Learned estimates of DFT results (not calculations)

Within ML-r2SCAN+U, CrLaO6Sb in P-31c is found to have an effective mass (holes) of 5.3 m0.
crystalline V3HfN4 on amorphous Al2O3 with 2 O/nm² between them was studied in ML-DFT-r2SCAN (remark: a learned potential made the glass; this method failed a lab check), where its Φm,eff equals 4.24 eV.
Se migration by the vacancy mechanism in SnSe in Pnma (charge: -2, path: the easiest) was studied in ML-HSE06 on a learned potential's paths, where its migration energy equals 0.64 eV.
melt-quenched amorphous Si0.41La0.34Hf0.25O1.83 was studied in ML-DFT-r2SCAN (remark: a learned potential made the glass), where its zero-frequency dielectric constant equals 13.8.
Ca on Sr's site in Sr2CaTe3 in P-3m1 (in the growth that favours it most) was studied in ML-r2SCAN+rVV10 with HSE06 band edges (remark: further charges may be stable), where its formation energy with the Fermi level at midgap equals 0.02 eV.
Within ML-r2SCAN+rVV10, melt-quenched amorphous P0.39Si0.37Sn0.13Al0.11O2.14 (remark: a learned potential made the glass) is found to have a mass density (ρ) of 2.86 g/cm³.
Within ML-DFT-r2SCAN, Li2Mg2O3(112) surface in I-4m2 is found to have a valence band maximum below the vacuum level of 4.51 eV.
an In0.5Al0.5As0.3125P0.6875/In0.125Al0.75Ga0.125As0.75Sb0.25 heterostructure, strained to GaAs (001) was studied in ML-HSE06 + spin-orbit coupling (remark: this method failed a lab check), where its CBO (second layer − the first layer) equals -0.05 eV.
Within ML-r2SCAN+rVV10, the (10-10) surface of Rb3VO4 in P3 is found to have a γ_surf of 0.39 J m⁻².
Within ML-DFT-PBEsol, CaCrGe in I4/mmm is found to have an E_f of -0.24 eV per atom.
Within ML-DFT-r2SCAN, LaO2Rb(0001) surface in P63/mmc is found to have a γ_surf of 0.56 J m⁻².
Within ML-r2SCAN with hybrid band edges, amorphous Si0.8Al0.2O1.63N0.18 on monolayer MoS2 (remark: a learned potential made the glass; this method failed a lab check) is found to have a CBO (insulator − the semiconductor) of 2.87 eV.
CoSi2(111)/KZnF3(100) was studied in ML-r2SCAN+rVV10 with HSE06 band edges (remark: this method failed a lab check), where its Schottky barrier to the conduction band equals 2.77 eV.
Within ML-r2SCAN+rVV10, K3LuPoTe9W9 in R3m is found to have an E_f of -0.33 eV per atom.
Mo5Nb5W2 in C2/m was studied in ML-DFT-r2SCAN, where its E_f equals -0.08 eV per atom.
B2Ir5Zr3 in P4/mbm was studied in ML-r2SCAN+rVV10, where its E_f equals -0.91 eV per atom.